* SrCa2CdO4 in Cmmm: ML-r²SCAN formation energy -2.66 eV/atom
* Ca2Ag12Ga5 in R-3m: ML-r²SCAN formation energy -0.15 eV/atom
* Ge5Se2 in Cmmm: ML-r2SCAN+rVV10 formation energy -0.06 eV/atom
* KLi$_{2}$BO$_{3}$ in Pmmn, #59: ML-r²SCAN formation energy -2.33 eV/atom
* Ga2ZrPt in P4/mmm: ML-r²SCAN formation energy -0.73 eV/atom
* RaY4Th6SeO21 in P-1: ML-HSE06+D3 formation energy -3.55 eV/atom
* Ti$_{2}$Al$_{14}$Co$_{15}$Ge$_{5}$ in Pmm2, #25: ML-r²SCAN formation energy -0.42 eV/atom
* EuAl$_{2}$Se$_{4}$ in R3m, #160: ML-r2SCAN+rVV10 formation energy -1.33 eV/atom